Estimated by a model fitted to DFT

Crystal, Theory, Work of separation [J/m²]
I4/mmm ZrH₂ (101) on Fm3̄m Co (110), ML-predicted r2SCAN+rVV10, 3.13
Pm3̄m HoTl (110) on P3̄m1 Ta₂C (011̄1), ML-predicted r2SCAN+rVV10, 2.71